Calculated results with some random noise added

alpha-quartz silica, zirconium-vacancy pair (Zr_Si–Vac_Si)
functional: approximate HSE06 hybrid DFT
remark: Zr_Si–v_Si(-2) can rearrange into a lower defect; Zr_Si–v_Si(-2) may not be converged; Zr_Si–v_Si(-4) can rearrange into a lower defect; Zr_Si–v_Si(-4) has rearranged away from the named sites; Zr_Si–v_Si(-4) may not be converged; Zr_Si–v_Si can rearrange into a lower defect
charge-state transition level (-2/-4) referenced to the VBM: 5.95 eV

monoclinic gallium oxide, calcium-indium pair (Ca_Ga–In_Ga)
functional: approximate HSE06 hybrid DFT
charge-state transition level (+1/0) referenced to the VBM: 0.69 eV